{"compound": "cubic TiN(100) on monoclinic TaON(100)", "method": "ML-r2SCAN+rVV10", "remark": "this method failed a lab check", "work of separation [J/m²]": 1.50}
{"compound": "rhombohedral Sr3P2O8(0001) on fcc Cu(111)", "method": "ML-r2SCAN+rVV10", "remark": "this method failed a lab check", "work of separation [J/m²]": 0.55}